Estimates, from a fitted model

Columns: ML-estimated thermal conductivity [W/(m K)]; ML-estimated atomic volume Ω [Å^3]
Na2ZrMoO6 | 2.50 12.28
InAuSe₄ (space group #10) | 1.60 25.0
ErCo₄B₃O₁₀ (space group #8) | 3.12 10.14
ZnAlK₂TeF₁₃ | 1.16 14.29
Na0.75K0.25F | 6.5 14.13
Ag₈GeO₆ | 0.96 15.07
TeNRbO₅ | 1.49 15.39
GaAs₀.₇₈Sb₀.₂₂ | 11.8 23.9
Ba₃Al₀.₀₈In₁.₉₂P₄ | 1.29 29.6
BiSmSe₂O | 1.40 23.5
Zr₀.₇₆Ti₀.₂₄CoSb (space group #216) | 11.8 18.20
Cs0.03Tl0.97Br | 0.448 32.6
K₃I₂Cl₉ | 0.56 30.1
RbAg5Te3 | 0.193 26.7
In₀.₇₈Ga₀.₂₂As | 8.6 26.6
Ag₂Cd₁₃GeTe₃Se₁₃ | 0.86 28.0
Ba₂RbBr₅ | 0.65 35.7
NaY₀.₁₆Dy₀.₈₄F₄ | 3.32 12.82
Li₂Ge | 15.2 15.51
Cs₀.₀₇₇₆Zr₀.₈₉₂₄Se₂ | 3.52 26.6
Y₂Gd₂BaO₇ (space group #136) | 1.61 15.31
Bi₃Ga₂Ba₂ | 2.10 33.7
GdIO | 2.73 24.6
CsGdS₂O₈ | 2.18 15.15